Values estimated by a neural network for materials that may not exist (not simulated directly)

When a Te vacancy in SiTe₂O₆ [P2₁/c, monoclinic] (growth conditions giving the lowest defect formation energy) is calculated with ML-r²SCAN with HSE06 band edges (remark: further charges may be stable), the formation energy at the VBM for charge state +1 is 3.70 eV.
We ran ML-r²SCAN with HSE06 band edges on Cl vacancy in Nd2Ti3O8Cl2 [Pbcn] (in the growth that favours it most) (remark: further charges may be stable) and found that its formation energy at the VBM for charge state +1 is -3.02 eV.
When a S-on-As antisite in Ga₄ZnAs₄S [R3m, rhombohedral] (growth conditions giving the lowest defect formation energy) is calculated with ML-r²SCAN with HSE06 band edges (remark: further charges may be stable), the formation energy at the VBM for charge state +1 is -0.46 eV.
When V on La's site in AgLaSe2 [R-3m] (in the growth that favours it most) is calculated with ML-r²SCAN with HSE06 band edges (remark: further charges may be stable), the formation energy at the VBM for charge state +1 is 0.84 eV.
We ran ML-r²SCAN with HSE06 band edges on interstitial H in Cu2ZnSiS4 [Pc] (in the growth that favours it most) (remark: further charges may be stable) and found that its formation energy at the VBM for charge state +1 is 0.83 eV.
When substitutional W on the Ta site in Ta₂O₅ [C2/c, monoclinic] (growth conditions giving the lowest defect formation energy) is calculated with ML-r²SCAN with HSE06 band edges (remark: further charges may be stable), the formation energy at the VBM for charge state +1 is -2.73 eV.
When substitutional Sn on the Ge site in In₂GeTe [I-42d, tetragonal] (growth conditions giving the lowest defect formation energy) is calculated with ML-r²SCAN+rVV10 with HSE06 band edges (remark: further charges may be stable), the formation energy at the VBM for charge state +1 is 0.53 eV.
When Ti on Sc's site in Sc2S3 [Fddd] (in the growth that favours it most) is calculated with ML-r²SCAN with HSE06 band edges (remark: further charges may be stable), the formation energy at the VBM for charge state +1 is -1.14 eV.
When Mg on Ag's site in Ag2MgSiS4 [Pmn21] (in the growth that favours it most) is calculated with ML-r²SCAN with HSE06 band edges (remark: further charges may be stable), the formation energy at the VBM for charge state +1 is -0.55 eV.
When substitutional N on the O site in Bi₃SbO₇ [P-1, triclinic] (growth conditions giving the lowest defect formation energy) is calculated with ML-r²SCAN with HSE06 band edges (remark: further charges may be stable), the formation energy at the VBM for charge state +1 is 2.81 eV.
We ran ML-r²SCAN+rVV10 with HSE06 band edges on substitutional Si on the Ga site in Ga₁₄ZnCa₇Ba₁₆P₃₀ [P-1, triclinic] (growth conditions giving the lowest defect formation energy) (remark: further charges may be stable) and found that its formation energy at the VBM for charge state +1 is -0.47 eV.
We ran ML-r²SCAN with HSE06 band edges on substitutional Sb on the Ge site in orthorhombic BaGe₂ (growth conditions giving the lowest defect formation energy) (remark: further charges may be stable) and found that its formation energy at the VBM for charge state +1 is 0.07 eV.
When interstitial H in Ag2MgSiSe3S [Cm] (in the growth that favours it most) is calculated with ML-r²SCAN with HSE06 band edges (remark: further charges may be stable), the formation energy at the VBM for charge state +1 is 0.67 eV.
When substitutional N on the Ge site in Al₂BaGe₂O₈ [C2/c, monoclinic] (growth conditions giving the lowest defect formation energy) is calculated with ML-r²SCAN with HSE06 band edges (remark: further charges may be stable), the formation energy at the VBM for charge state +1 is 2.67 eV.
We ran ML-r²SCAN with HSE06 band edges on C on F's site in CaF2 [Fm-3m] (in the growth that favours it most) (remark: further charges may be stable) and found that its formation energy at the VBM for charge state +1 is 0.27 eV.
When substitutional Pd on the P site in AgScFrPS₅ [P-1, triclinic] (growth conditions giving the lowest defect formation energy) is calculated with ML-r²SCAN with HSE06 band edges (remark: further charges may be stable), the formation energy at the VBM for charge state +1 is 1.24 eV.